A fitted model's guesses for materials that may not exist (not simulated directly)

We ran ML-r2SCAN shifted to the HSE06 gap on tantalum dioxyfluoride (TaO$_{2}$F) in P$\bar{6}$m2, hexagonal and found that its long-wavelength index of refraction is 1.87. We ran ML-r2SCAN shifted to the HSE06 gap on Na$_{14}$MgTe$_{8}$O$_{32}$ in I4$_{1}$/a, tetragonal and found that its long-wavelength index of refraction is 1.77.